Formula  Functional  Result
cubic copper niobium selenide (110)/tetragonal Rb2HgO2(101) heterojunction  ML-r²SCAN+rVV10 with HSE06 band edges  VBO (Cu3NbSe4 − Rb2HgO2) 0.9 eV
tetragonal zirconia(001)/tetragonal copper gallium sulfide (101) heterojunction  ML-r²SCAN+rVV10 with HSE06 band edges  VBO (ZrO2 − CuGaS2) -3.3 eV
I41/a SrMoO4(001) on Pbcn MgTe2O5(010)  ML-r²SCAN+rVV10 with HSE06 band edges  VBO (SrMoO4 − MgTe2O5) -2.2 eV
monoclinic lithium orthotantalate (001)/cubic magnesium stannide (110) heterojunction  ML-r²SCAN+rVV10 with HSE06 band edges  VBO (Li3TaO4 − Mg2Sn) -5.1 eV
rhombohedral thorium(IV) nitride (0001)/hexagonal indium nitride (10-10) heterojunction  ML-r²SCAN+rVV10 with HSE06 band edges  VBO (Th3N4 − InN) 0.6 eV
Fm-3m Ar(111) on P-4m2 AlGaAs2(112) [zincblende (110)]  ML-r²SCAN+rVV10 with HSE06 band edges  VBO (Ar − AlGaAs2) -5.6 eV
orthorhombic BaB2Se6(001)/rhombohedral barium hexafluorostannate (10-10) heterojunction  ML-r²SCAN+rVV10 with HSE06 band edges  VBO (BaB2Se6 − BaSnF6) 5.4 eV
orthorhombic lanthanum gallate (110)/orthorhombic iron diphosphide (010) heterojunction  ML-r²SCAN+rVV10 with HSE06 band edges  VBO (LaGaO3 − FeP2) -2.3 eV